Estimates from a network trained on simulations for possibly hypothetical materials (not first-principles results):

Si3Cr on amorphous SiO2; ML-r2SCAN meta-GGA (remark: a learned potential made the glass); unrelaxed work of separation 0.5 J/m²
Pb7SiTe8 (Fm-3m); ML-r2SCAN and r2SCAN+rVV10; electronic permittivity 26